a-Ge–Sb–Te (14 at.% Ge, 18 at.% Sb and 68 at.% Te)
functional: ML-r2SCAN+rVV10
remark: a learned potential made the glass
formation energy: 0.04 eV/atom

amorphous Sb52Si21Te27
functional: ML-r2SCAN+rVV10
remark: a learned potential made the glass
formation energy: 0.10 eV/atom